Machine-learning estimates for possibly hypothetical materials (not first-principles results)

formula, space group, system, functional, remark, result
a-Si₀.₇Nb₀.₃O₂.₁₅/4H-SiC heterojunction, -, -, ML-r²SCAN with hybrid band edges, a learned potential made the glass; this method failed a lab check, ΔE_c (Si₀.₇Nb₀.₃O₂.₁₅ minus 4H-SiC) 1.0 eV
Ba₄MnSi₂Te₅Se₄, P-1, -, ML-r²SCAN+rVV10, without LO-TO splitting, ω_max(Γ) 439 cm-1
NiMnSi2O6, C2/c, "neutral O vacancy, O-rich", ML-r²SCAN+U, -, formation enthalpy 5.7 eV
In2GaSb9O18, P21, "(011) surface, from the bulk band edges", ML-HSE06 hybrid DFT, -, ionization potential (IP) 6.4 eV
Pt(111)/Al-ended V₂AlC(0001) (211 MAX type) interface, -, -, ML-r²SCAN+rVV10, this method failed a lab check, interfacial work of separation 4.8 J/m²
HfAl₃/AlGaSb₂(110) metal-semiconductor junction, -, -, ML-r2SCAN meta-GGA, -, interfacial energy 1.1 J/m²
TmMoO₄F, C2/m, -, ML-r²SCAN+D4, -, enthalpy of formation -3.1 eV atom⁻¹
Co(0001)/TaN-ended Ta₂N(−12−11) (ε-Fe2N type) interface, -, -, ML-r²SCAN+rVV10, this method failed a lab check, interfacial work of separation 4.2 J/m²
CaSc₂MoO₆, P1, "neutral V_Ca, Ca-rich", ML-r2SCAN meta-GGA, -, formation enthalpy 5.3 eV
Mn₅FeIr₆, Immm, -, ML-r2SCAN meta-GGA, without LO-TO splitting, ω_max(Γ) 261 cm-1
Fm-3m Co2FeAl(110) on P-4m2 InGaSb2(112) [zincblende (110)], -, -, ML-r²SCAN+rVV10, this method failed a lab check, interfacial work of separation 2.1 J/m²
Ag(111)/WSSe monolayer (Se side down) junction, -, -, ML-r²SCAN+rVV10 with HSE06 band edges, this method failed a lab check, φ_Bn 0.7 eV
Ba₆Sc₁₃Sn, I4/mcm, -, ML-r2SCAN meta-GGA, -, enthalpy of formation 0.0 eV atom⁻¹
La2Mn3Ge4, Cmce, (201) surface, ML-r2SCAN meta-GGA, -, work function φ 3.5 eV
Ta7Nb35B6Mo28W, P-3m1, -, ML-r2SCAN meta-GGA, without LO-TO splitting, ω_max(Γ) 437 cm-1
"non-crystalline AlCaSiOxNy (Al:Ca:Si = 49:44:7, O:N = 83:17)", -, -, ML-r²SCAN with HSE06's shift, a learned potential made the glass; this method failed a lab check, predicted optical band gap (Tauc) 4.6 eV